We used a machine-learned model to estimate what the named method would give for every value below; these are not calculations or measurements. Some random noise has been added.

The defect-pair binding energy that surrogate HSE06 assigns to As substituting for O directly beside a single As atom replacing Ti in anatase TiO2 (remark: all defects neutral) is about 2.6 eV.
For interstitial Sc with one Ga atom in place of a host Cu atom as its nearest neighbour in Cu2O (Pn-3m), we find the surrogate HSE06 pair binding strength (energy by which the neutral pair lies below its separate neutral constituents) to be 1.9 eV.
For a vacancy on the O sublattice as a nearest neighbour of the Au-on-Al substitution in α-Al2O3, the surrogate HSE06 pairing energy (isolated neutral defects minus neutral pair, positive if bound) is 7.2 eV.
Our surrogate HSE06 estimate of the pair binding energy for a single Cd atom replacing Si and Sc at an interstitial site side by side in SiC (P63mc) (remark: all defects neutral) is 4.3 eV.
Here the neutral binding energy (referenced to the two isolated neutral defects, positive if pairing is favoured) for one Sc atom in an interstitial position adjacent to Ag at an interstitial site in Sc2O3 is given by surrogate HSE06 as about -0.6 eV.
For rutile SnO2 containing interstitial O and one Ru atom in place of a host Sn atom as nearest neighbours, the binding energy (separated minus paired, all defects neutral) expected from surrogate HSE06 is 0.4 eV.
For the pair stabilization energy (energy saved by combining two neutral defects into a neutral complex) for a pair of adjacent defects in bixbyite In2O3 comprising an interstitial Ni atom and Ti substituting for In, the surrogate HSE06 value is about 0.5 eV.
For a pair of adjacent defects in La2O3 (P-3m1) comprising the Cr-on-La substitution and interstitial Co, the defect-pair binding energy (all species neutral, positive for attraction) expected from surrogate HSE06 is 2.5 eV.
Question: For Sb on the N sublattice and H substituting for N in adjacent positions in the GaN (P63mc) lattice (remark: all defects neutral), what is the defect-defect binding energy in surrogate HSE06? Answer: 0.9 eV.
Based on surrogate HSE06, the neutral-pair binding energy for a pair of adjacent defects in β-Si3N4 comprising one Sb atom in place of a host Si atom and substitutional Fe on the Si site is estimated at 5.05 eV.
Going by surrogate HSE06, the pair stabilization energy (energy saved by combining two neutral defects into a neutral complex) for the Hf_Mo substitutional defect and Ni substituting for Mo in adjacent positions in the monolayer MoS2 lattice should be 1.1 eV.
Our surrogate HSE06 estimate of the binding energy (cost of moving the two defects far apart, all species neutral) for Mg at a site normally held by La as a nearest neighbour of the C_La substitutional defect in La2O3 is 2.23 eV.
